ML-r²SCAN+rVV10 predicts that Co(0001) on MnP-type NiSi(111) (remark: this method failed a lab check) has a separation work of 3.7 J m⁻². ML-r²SCAN+rVV10 gives Ta(110) on valentinite-type Sb2O3(100) (remark: this method failed a lab check) a separation work of 1.3 J m⁻². ML-r²SCAN+rVV10 gives Os(0001) on Re-terminated rhenium diboride-type ReB2(0001) (remark: this method failed a lab check) a separation work of 6.0 J m⁻². ML-r²SCAN+rVV10 gives Ni(001) on SnO2-terminated cubic perovskite-type BaSnO3(001) (remark: this method failed a lab check) a separation work of 2.2 J m⁻². ML-r²SCAN+rVV10 gives Ta(110) on rutile-type IrO2(100) (remark: this method failed a lab check) a separation work of 5.8 J m⁻². ML-r²SCAN+rVV10 gives Zn(0001) on MnP-type PdSi(011) (remark: this method failed a lab check) a separation work of 1.7 J m⁻². ML-r²SCAN+rVV10 gives Au(001) on zircon-type YVO4(110) (remark: this method failed a lab check) a separation work of 0.5 J m⁻². ML-r²SCAN+rVV10 predicts that Re(0001) on C(110) (diamond type) (remark: this method failed a lab check) has a separation work of 5.4 J m⁻². ML-r²SCAN+rVV10 predicts that Fe(110) on spinel-type ZnAl2O4(001) (remark: this method failed a lab check) has a separation work of 1.2 J m⁻². ML-r²SCAN+rVV10 gives Cu3Au(111) on ruthenium diboride-type RuB2(210) (remark: this method failed a lab check) a separation work of 2.9 J m⁻². ML-r²SCAN+rVV10 predicts that Tl(0001) on B-ended ScB2(0001) (aluminium diboride structure) (remark: this method failed a lab check) has a separation work of 2.0 J m⁻². ML-r²SCAN+rVV10 gives Cr(110) on rock salt-type ScN(001) (remark: this method failed a lab check) a separation work of 1.9 J m⁻². ML-r²SCAN+rVV10 predicts that Pd(001) on HfO2(210) (polar orthorhombic hafnia structure) (remark: this method failed a lab check) has a separation work of 1.5 J m⁻². ML-r²SCAN+rVV10 gives CuPd(110) on Al2O3(11−20) (corundum type) (remark: this method failed a lab check) a separation work of 1.3 J m⁻². ML-r²SCAN+rVV10 predicts that Sb(0001) on Li2O(110) (antifluorite structure) (remark: this method failed a lab check) has a separation work of 0.4 J m⁻². ML-r²SCAN+rVV10 gives Ga(010) on rock salt-type LiCl(110) (remark: this method failed a lab check) a separation work of 0.3 J m⁻². ML-r²SCAN+rVV10 gives Sc(0001) on BaO(110) (rock salt structure) (remark: this method failed a lab check) a separation work of 1.9 J m⁻². ML-r²SCAN+rVV10 gives Sb(0001) on MnP-type NiGe(210) (remark: this method failed a lab check) a separation work of 0.9 J m⁻². ML-r²SCAN+rVV10 predicts that Pb(001) on A-type sesquioxide-type La2O3(0001) (remark: this method failed a lab check) has a separation work of 0.4 J m⁻². ML-r²SCAN+rVV10 gives Y(0001) on FeB-type ZrSi(210) (remark: this method failed a lab check) a separation work of 2.7 J m⁻². ML-r²SCAN+rVV10 predicts that Y(0001) on ScN(001) (rock salt structure) (remark: this method failed a lab check) has a separation work of 1.7 J m⁻². ML-r²SCAN+rVV10 predicts that Pb(111) on AlF3(11−20) (rhombohedral trifluoride structure) (remark: this method failed a lab check) has a separation work of 0.2 J m⁻². ML-r²SCAN+rVV10 predicts that Ti(0001) on TiO2(100) (rutile structure) (remark: this method failed a lab check) has a separation work of 3.3 J m⁻². ML-r²SCAN+rVV10 gives Co(0001) on rutile-type RuO2(110) (remark: this method failed a lab check) a separation work of 2.6 J m⁻². ML-r²SCAN+rVV10 gives Co(0001) on Sc-ended ScB2(11−21) (aluminium diboride structure) (remark: this method failed a lab check) a separation work of 2.8 J m⁻². ML-r²SCAN+rVV10 predicts that Sb(0001) on PtSi(111) (MnP structure) (remark: this method failed a lab check) has a separation work of 1.0 J m⁻². ML-r²SCAN+rVV10 predicts that Cu(111) on CaZrO3(001) (orthorhombic perovskite structure) (remark: this method failed a lab check) has a separation work of 1.1 J m⁻². ML-r²SCAN+rVV10 predicts that Cu(001) on ThO2(111) (fluorite structure) (remark: this method failed a lab check) has a separation work of 1.0 J m⁻². ML-r²SCAN+rVV10 predicts that V(110) on thortveitite-type Y2Si2O7(110) (remark: this method failed a lab check) has a separation work of 1.7 J m⁻². ML-r²SCAN+rVV10 predicts that RuAl(110) on LiNbO3(11−20) (lithium niobate structure) (remark: this method failed a lab check) has a separation work of 1.5 J m⁻². ML-r²SCAN+rVV10 gives Zr(0001) on wurtzite-type BeO(11−20) (remark: this method failed a lab check) a separation work of 1.3 J m⁻². ML-r²SCAN+rVV10 predicts that Cu(001) on Mg-terminated cubic perovskite-type KMgF3(001) (remark: this method failed a lab check) has a separation work of 0.5 J m⁻².